Estimates, from a fitted model

# ML-estimated Debye temperature [K]; ML-estimated bulk modulus [GPa]; ML-estimated volume per atom [Å³]; ML-estimated linear thermal expansion coefficient [10⁻⁶/K]; ML-estimated thermal conductivity κ [W m⁻¹ K⁻¹]
Zr3Mn2Ge6 | 388, 130, 16.6, 12.4, 5.2
Dy16AuGa12 [P-62m] | 254, 71, 24, 12.9, 3.52
Sr2Eu3(AsO)2 | 259, 60, 24, 15.2, 1.77
In0.94Bi0.06 | 116, 41, 27, 26.0, 24.3
GdHfNb | 200, 75, 24, 7.9, 11.4
Ge2IrY6 | 271, 71, 25, 11.5, 1.57
Sr2Mn3Nb2O2 | 312, 100, 17.0, 12.1, 3.20
Ca2Zn2Sb3 | 244, 48, 26, 16.3, 1.68
Tm4PtAu | 188, 90, 24, 12.4, 4.64
BaSiAu | 210, 61, 27, 13.2, 4.63
Cu5Si8 | 453, 110, 15.0, 11.5, 24.3
CuRh2S3.8Te0.2 | 268, 110, 17.0, 8.8, 3.30
YbSnRh2 | 253, 160, 17.0, 12.2, 40.0
BrCd | 138, 21, 29, 38.0, 1.11
MnNiAs2 | 322, 90, 15.1, 15.2, 7.8
RbMgBi | 187, 23, 35, 23.4, 2.57
Mg3Cu5Se9O26 | 334, 41, 13.3, 14.4, 2.39
Sb7W3 | 269, 120, 22, 9.9, 6.4
CaCoCd | 237, 54, 22, 17.9, 15.2
Gd4PtMg0.95Ti0.05 | 186, 55, 28, 13.1, 1.22
V0.6Ta0.4 | 283, 190, 15.6, 7.3, 15.6
LiSiRu2 | 501, 210, 12.1, 10.2, 62
Zn2BPd2 | 308, 150, 12.9, 13.5, 35.2
SrRh5 | 333, 160, 17.3, 9.5, 26.8